Learned estimates of DFT results for materials that may not exist (not simulated directly)

TiO1.22N0.52 deposited on ML MoTe2 by ML-r²SCAN with hybrid band edges (remark: a learned potential made the glass; this method failed a lab check) -> ΔE_c (Ti1O1.22N0.52 relative to MoTe2) -0.09 eV
CaScNi2P4 [Amm2] by ML-r²SCAN -> E_form -0.95 eV atom⁻¹
Ta5Mn8ZnGa14Sb12 [Im-3m] by ML-PBEsol -> incompressibility 115 GPa
In4SbAs2P [P-42m], (101) surface by ML-r²SCAN -> work function 4.71 eV
NbCuMo2RuW [P4/mmm], (101) surface plane by ML-r²SCAN+rVV10 -> specific surface energy 3.20 J/m^2
Zn4Sb2Te3 [P2221], Sb on Te's site by ML-r²SCAN with HSE06 band edges (remark: further charges may be stable) -> acceptor ionization energy (0/-1) 0.05 eV
Sc5Re2TeSe2S6 [P3m1], at 300 K by ML-r²SCAN+rVV10 -> lattice thermal conductivity κ_l in the absence of isotopic disorder 6.1 W m⁻¹ K⁻¹
Co2B(110)/AlN(11-20), coincidence cell 4 by ML-r²SCAN+rVV10 with HSE06 band edges (remark: this method failed a lab check) -> barrier height Φ_Bn 2.92 eV